TiO(001) [C2/m] on LaInO3(110) [Pnma] was studied in ML-r²SCAN+rVV10 with HSE06 band edges (remark: this method failed a lab check), where its electron injection barrier equals 0.71 eV.
Within ML-r²SCAN+rVV10 with HSE06 band edges, Fm-3m Ca(100) on Pbca PdS2(001) (remark: this method failed a lab check) is found to have an electron injection barrier of 0.27 eV.
P63/mmc C(0001) on Pm-3m TlBr(110) was studied in ML-r²SCAN+rVV10 with HSE06 band edges (remark: this method failed a lab check), where its electron injection barrier equals 0.54 eV.
Fd-3m NdMg2(111) on P-3m1 CaMg2Bi2(0001) was studied in ML-r²SCAN+rVV10 with HSE06 band edges (remark: this method failed a lab check; 4f levels left out), where its electron injection barrier equals 0.38 eV.
Zr5Te4(110) [I4/m] on CuSbS2(001) [Pnma] was studied in ML-r²SCAN+rVV10 with HSE06 band edges (remark: this method failed a lab check), where its electron injection barrier equals 0.55 eV.
Within ML-r²SCAN+rVV10 with HSE06 band edges, FeNi3(100) [Pm-3m] on SrS(100) [Fm-3m] (remark: this method failed a lab check) is found to have an electron injection barrier of 0.56 eV.
P-31m Ta2N(10-10) on Fm-3m MgO(100) was studied in ML-r²SCAN+rVV10 with HSE06 band edges (remark: this method failed a lab check), where its electron injection barrier equals 2.34 eV.
Within ML-r²SCAN+rVV10 with HSE06 band edges, Pnnm Pd2B(101) on Pnma Sr3SiO(100) (remark: this method failed a lab check) is found to have an electron injection barrier of 0.85 eV.